Task: estimate the ML-DFT (r2SCAN) result for O6Sn2Ti in Pmc2_1 (remark: without LO-TO splitting).
Answer: highest Γ-point phonon frequency 785 1/cm

Q: What does ML-hybrid DFT (HSE06) give for 12L-perovskite Ba4CeIr3O12?
A: The predicted energy gap is 1.07 eV.

Q: What does ML-r2SCAN+rVV10 give for AgHg2LiS4 in Pmn2_1?
A: The formation energy from the elements is -0.32 eV/atom.

Q: What does ML-DD-RSH-CAM with spin-orbit coupling give for HgNa2O3SeSi in Cm?
A: The predicted energy gap is 3.48 eV.

Q: What does ML-r2SCAN+rVV10 with HSE06 band edges give for Fm-3m ZrN(100) on F-43m ZnS(100) (remark: this method failed a lab check)?
A: The Schottky barrier to the conduction band is 0.69 eV.

Q: What does ML-r2SCAN+rVV10 give for two-layer Zn3Hf4O10(OH)2 (remark: this method failed a lab check)?
A: The reversible work of separation per unit interface area is 0.487 J/m^2.

Q: What does ML-DFT (r2SCAN) give for the (101) face of Ge3Hf5 in I4/mcm?
A: The work function Φ is 3.78 eV.

Task: estimate the ML-DFT (r2SCAN) result for amorphous As83Ta11Y6 oxynitride with 20% N (remark: a learned potential made the glass).
Answer: energy of formation (E_form) -1.76 eV/atom